Estimates from a network trained on simulations (not first-principles results).

We ran ML-r²SCAN+rVV10 with HSE06 band edges on an InGaZnO4 (11-20) (R3m)/Sr3P4 (110) (Fdd2) heterostructure and found that its VBM of the film relative to the substrate is -2.48 eV.

We ran ML-r²SCAN+rVV10 with HSE06 band edges on a BaNiO3 (10-10) (P63/mmc)/Na4OI2 (001) (I4/mmm) heterostructure and found that its VBM of the film relative to the substrate is -1.05 eV.

We ran ML-r²SCAN+rVV10 with HSE06 band edges on a SrGeTeO6 (0001) (P312)/PbTiO3 (100) (P4mm) heterostructure and found that its VBM of the film relative to the substrate is -2.04 eV.

When a Ca2GeO4 (010) (Pnma)/Sc2O3 (110) (Ia-3) heterostructure is calculated with ML-r²SCAN+rVV10 with HSE06 band edges, the VBM of the film relative to the substrate is -0.33 eV.